Neural-network predictions for materials that may not exist (not calculations)

- CaCN2 (P63/mmc): ML-r²SCAN and HSE06 static relative permittivity 7.5
- Hf (hafnium) (P63/mmc), rhodium dissolved at low concentration: ML-r²SCAN enthalpy of solution from the pure element -0.20 eV
- Mg2Sn3O8 (P42/ncm), (001) surface, from the bulk band edges: ML-r²SCAN valence band maximum below the vacuum level 7.00 eV
- Fm-3m KI(100) grown on Fd-3m Si(110), coincidence cell 4: ML-r²SCAN+rVV10 (remark: this method failed a lab check) work of separation per unit area 0.26 J/m2
- InZn2Ba3 (P4/mmm): ML-r²SCAN enthalpy of formation -0.29 eV per atom
- melt-quenched amorphous 99SiO2·1La2O3: ML-r²SCAN (remark: a learned potential made the glass) formation energy E_f -2.94 eV per atom
- SrCu5Si2 (Immm), (103) surface: an ML model of the study of adsorption in HSE06+D4 (starting from r²SCAN's structures) E_ads of CO (HSE06+D4) -0.99 eV
- Ta2Ni/InAlAs2(110) stack: ML-r²SCAN with HSE06 band edges (remark: this method failed a lab check) n-SBH 0.50 eV
- (2 1 1) Ti2CdSrO6 surface (Fm-3m): ML-r²SCAN valence band maximum below the vacuum level 6.59 eV
- P63/mmc Tc(10-10) grown on Pnma ZrPtGe(001): ML-r²SCAN+rVV10 (remark: this method failed a lab check) work of separation per unit area 4.23 J/m2
- (0 0 1) PdRh2Ge surface (I4/mmm): an ML model of the study of adsorption in HSE06 (starting from r²SCAN's structures) E_ads(Cl) from HSE06 -1.02 eV
- Ti4SiN2 (Cmcm): ML-r²SCAN resistivity ρ at 300 K 48 μΩ·cm